ML-r²SCAN gives the ZrRu2/CdSe(10-10) contact a γ_int of 0.31 J m⁻².